# Surrogate-model predictions for known or invented materials (not first-principles results)

## CrNb2Mo2O14 in Cm, (110) surface
ML-r2SCAN+rVV10 results
ionisation energy: 8.1 eV

## Y2(SO3)3 in Pnma, no. 62, vacancy on the O sublattice
ML-r2SCAN with HSE06 band edges results
remark: further charges may be stable
(+1/0) charge transition level above the VBM: 2.1 eV

## K2Sr(O2)2 in C2/m, no. 12
ML-HSE06 results
estimated VBM–CBM gap: 4.2 eV

## tantalum manganese nickel carbide Ta8MnNiC7 in P-4m2, no. 115, (112) slab
ML-r²SCAN results
WF: 3.9 eV